ML estimates.

the TaS2/1L SnO contact was studied in ML-r²SCAN+rVV10 with HSE06 band edges (remark: this method failed a lab check), where its electron barrier equals 3.28 eV.

Within ML-r²SCAN with HSE06's shift, a-In16Si43Te41 (remark: a learned potential made the glass; this method failed a lab check) is found to have a predicted Tauc gap of 0.72 eV.

Within ML-r²SCAN, the interchange of one Pt atom and one Rh atom in LaRh4Pt4 (P42/nmc) (charge: 0) is found to have an energy to exchange two nearby atoms of -0.04 eV.

A dilute Mo solute in Ru (Im-3m) was studied in ML-r²SCAN, where its heat of solution from its element equals -0.47 eV.

BaMnSiO(RuO3)2 (R3) was studied in ML-r²SCAN, where its formation energy equals -2.08 eV/atom.

A (110) slab of double perovskite Ba2InSbO6 was studied in ML-r²SCAN, where its surface energy equals 1.41 J/m2.

Yttrium at the cadmium position in MgCdSi2P4 (I-4) was studied in ML-r²SCAN with HSE06 band edges (remark: further charges may be stable), where its transition level above valence band (+1/0) equals 2.01 eV.

a two-layer NbNiTe5 slab was studied in ML-r²SCAN+rVV10 (remark: this method failed a lab check), where its work of separation equals 0.351 J/m².

Within ML-r²SCAN+rVV10, AlCrO4F (R3m) is found to have a hole mass of 3.11 m_e.

A (010) slab of NdIn28Ga3O48 (P-1) was studied in ML-r²SCAN, where its surface energy equals 1.17 J/m2.

a film of W(110) on CaSnO3(001) was studied in ML-r²SCAN+rVV10 with HSE06 band edges, where its electron barrier equals 0.24 eV.

Within ML-r²SCAN, a-Sc2O3-SiO2-Ga2O3 (34.8 mol% Sc2O3 and 7.1 mol% Ga2O3, balance SiO2) (remark: a learned potential made the glass) is found to have a formation energy of -3.21 eV/atom.

Within ML-r²SCAN, NbCoC2 (Amm2) is found to have a formation energy of -0.07 eV/atom.

A (0001) slab of LaNiB (P63/mmc) was studied in ML-GGA-PBEsol, where its work function equals 2.51 eV.

Within ML-r²SCAN+rVV10, SrPd2(111) (Fd-3m) covered by PdCoO2(0001) (R-3m) (remark: this method failed a lab check) is found to have a work of separation of 3.73 J/m².

Within ML-r²SCAN, a (116) slab of Bi3Cu2Sb3O14 (P-4m2) is found to have a surface energy of 1.04 J/m2.

A (010) slab of GeSCl2 (Pnna) was studied in ML-r²SCAN+rVV10, where its surface energy equals 0.09 J/m2.

AlIn4FeBi2O12 (R3) was studied in ML-r²SCAN+U, where its formation energy equals -1.87 eV/atom.

ZnRuRh2S2O12 (Amm2) was studied in ML-HSE, where its predicted band gap equals 1.70 eV.

a-Si0.83Ta0.11Y0.06OxNy (N/(N+O) = 0.25) was studied in an ML model of a learned potential, where its density equals 3.28 g/cm³.

Within ML-r²SCAN with HSE06's shift, a-Sc0.74B0.26OxNy (N/(N+O) = 0.25) (remark: a learned potential made the glass; this method failed a lab check) is found to have a predicted Tauc gap of 4.11 eV.

the junction between AlGaAs (Al content 31.25%) and In0.4375Al0.125Ga0.4375P (substrate: GaAs(001)) was studied in ML-HSE06 + SOC (remark: this method failed a lab check), where its hole barrier from the first layer into the second equals 0.37 eV.

Within ML-HSE, a-Ga15Ge21Sb7Se57 (remark: a learned potential made the glass) is found to have a predicted gap without tail states of 2.12 eV.

amorphous Sb12As8Si4Se76 was studied in ML-r²SCAN+D3 (remark: a learned potential made the glass), where its predicted gap without tail states equals 1.38 eV.

NaScSe2 (P212121) was studied in ML-r²SCANh (remark: without LO-TO splitting), where its highest zone-center phonon frequency equals 282 cm-1.

La4AlAsSb2 (P2/m) was studied in ML-r²SCAN+rVV10, where its plasma frequency equals 1.96 eV.

Within ML-r²SCAN, the interchange of one Sn atom and one Ir atom in Ir5Sn (Cmmm) (charge: 0) is found to have an energy to exchange two nearby atoms of 1.09 eV.

Gd4Y2Cu6O15 (Pna21) was studied in ML-r²SCAN (remark: without LO-TO splitting), where its highest zone-center phonon frequency equals 660 cm-1.

monolayer SnS on graphite was studied in ML-r²SCAN+rVV10 with HSE06 band edges (remark: this method failed a lab check), where its electron barrier equals 1.65 eV.

Within ML-r²SCAN with HSE06 band edges, a PdGa contact on In2AsP(110) (remark: this method failed a lab check) is found to have an electron barrier of 0.01 eV.

CrNb4V2TiO20 (P2) was studied in ML-r²SCAN+rVV10, where its bulk modulus equals 74 GPa.

Within ML-HSE, Ba2PtGaO6 (R-3m) is found to have a predicted band gap of 0.05 eV.